According to ML-DFT-r2SCAN, monoclinic CaScBiAsO6 (C2) has a static relative permittivity of 24.8.